Estimates, from a fitted model

# ML-estimated fundamental gap [electron volts]; ML-estimated incompressibility [gigapascals]; ML-estimated volume per atom [Å³]; ML-estimated formation enthalpy [eV/atom]; ML-estimated melting temperature [K]
TaGeS4: 1.40 37 21.3 -0.77 1277
Li2MnSe2: 2.78 38 20.2 -1.19 1302
LaV₂BiO₈: 2.62 100 13.95 -2.55 1465
Sr₂CaO₂Cl₂: 5.74 60 20.2 -3.12 1585
ZnSbIO₂: 3.12 33 21.2 -1.30 997
Sr0.01Ca0.99SO4: 8.16 53 12.95 -2.49 1361
YbAsSe₂O₈: 3.54 54 13.92 -1.73 1119
Mn₀.₂₅TePb₀.₇₅: 0.50 37 31.8 -0.37 1063